CuCdAlTe3 (Cm), N on Te's site / ML-DD-RSH-CAM (remark: further charges may be stable) / (0/−) acceptor level above the valence band 0.03 eV
BeSnAs2 (P-4m2), O on As's site / ML-r2SCAN with HSE06 band edges (remark: further charges may be stable) / (0/−) acceptor level above the valence band 0.29 eV
KAsF6 (potassium hexafluoroarsenate(V)) (R-3m), Ge_{As} center / ML-HSE06 (remark: further charges may be stable) / (0/−) acceptor level above the valence band 2.14 eV
MgAl2Se4 (R-3m), Li on Mg's site / ML-r2SCAN+rVV10 with HSE06 band edges (remark: further charges may be stable) / (0/−) acceptor level above the valence band 0.65 eV
Sr7SiN6 (Pbcn), Rh_{Sr} center / ML-r2SCAN with HSE06 band edges (remark: further charges may be stable) / (0/−) acceptor level above the valence band 1.33 eV
Ga3Si6Hg2As5 (Cm), Ga_{As} center / ML-r2SCAN with HSE06 band edges (remark: further charges may be stable) / (0/−) acceptor level above the valence band 0.15 eV
CuBiO3 (P21/c), O_{i} center / ML-r2SCAN with HSE06 band edges (remark: further charges may be stable) / (0/−) acceptor level above the valence band 1.17 eV
ordered Ba0.25Sr1.75SiO4 (P1), Fe_{Sr} center / ML-PBE0 (remark: further charges may be stable) / (0/−) acceptor level above the valence band 5.11 eV
K3BAs2 (C2/c), Fe_{K} center / ML-HSE06 (remark: further charges may be stable) / (0/−) acceptor level above the valence band 1.97 eV
LaCuTe2 (R-3m), Te vacancy / ML-HSE06 (remark: further charges may be stable) / (0/−) acceptor level above the valence band 1.42 eV
CaAl2O4 (P21/m), Mn on Al's site / ML-DD-RSH-CAM (remark: further charges may be stable) / (0/−) acceptor level above the valence band 4.55 eV
Ba2ScVO6 (P2), N on O's site / ML-DD-RSH-CAM (remark: further charges may be stable) / (0/−) acceptor level above the valence band 2.37 eV
ZnSnO3 (zinc tin trioxide) (R3c), As_{O} center / ML-HSE06 (remark: further charges may be stable) / (0/−) acceptor level above the valence band 2.80 eV
Mg3Se2S (Cc), N_{S} center / ML-HSE06 (remark: further charges may be stable) / (0/−) acceptor level above the valence band 0.93 eV
MgSiP2 (I-42d), Rh on Mg's site / ML-HSE06 (remark: further charges may be stable) / (0/−) acceptor level above the valence band 1.44 eV
ordered CdSiAs0.5Sb1.5 (C2), V_{As} center / ML-HSE06 (remark: further charges may be stable) / (0/−) acceptor level above the valence band 0.24 eV